Task: estimate the ML-r2SCAN meta-GGA result for the (11-1) surface of Nb2V2GeMo2O18 (space group C2/c).
Answer: IP 8.22 eV

Q: What does ML-r2SCAN+rVV10 give for the (102) face of ordered Ga0.5Sc0.5N (space group I-42d, #122)?
A: The IP is 4.42 eV.

Q: What does ML-r2SCAN+U give for the (130) face of MnMoF5 (space group C2/c, #15)?
A: The IP is 6.22 eV.

Task: estimate the ML-r2SCAN+rVV10 result for the (110) face of Mg3ZnGa4As4Se4 (space group P2221, #17).
Answer: IP 5.56 eV

Q: What does ML-r2SCAN meta-GGA give for the (10-14) face of NaVN2 (space group R-3m, #166)?
A: The IP is 3.76 eV.

Task: estimate the ML-r2SCAN meta-GGA result for the (010) face of Li2MgS2 (space group Ibam, #72).
Answer: IP 5.78 eV

Q: What does ML-r2SCAN meta-GGA give for the (001) face of AgAlW2O8 (space group C2/m, #12)?
A: The IP is 6.11 eV.

Q: What does ML-r2SCAN meta-GGA give for the (001) face of Sr2ScGaO5 (space group Pnma, #62)?
A: The IP is 5.67 eV.

Task: estimate the ML-r2SCAN meta-GGA result for the (001) face of CsYMnS3 (space group Cmcm, #63).
Answer: IP 3.99 eV

Q: What does ML-r2SCAN meta-GGA give for the (100) face of ordered Mg0.4Cd0.6Se (space group Cmc21, #36)?
A: The IP is 6.37 eV.

Task: estimate the ML-r2SCAN meta-GGA result for the (010) face of Cs2MgGeO4 (space group Pc, #7).
Answer: IP 3.95 eV

Task: estimate the ML-r2SCAN meta-GGA result for the (001) face of NaLuW (space group C2/c, #15).
Answer: IP 7.65 eV

Task: estimate the ML-r2SCAN meta-GGA result for the (100) face of Pb4Ge2Sb2O13 (space group C2221, #20).
Answer: IP 6.12 eV

Task: estimate the ML-r2SCAN meta-GGA result for the (100) face of GeVO(AsO4) (space group P-1, #2).
Answer: IP 4.95 eV

Task: estimate the ML-r2SCAN+rVV10 result for the (001) face of BaSrOTe (space group P4/nmm, #129).
Answer: IP 4.08 eV

Q: What does ML-r2SCAN meta-GGA give for the (010) face of Sr3Ti2O7 (space group Fmm2, #42)?
A: The IP is 4.07 eV.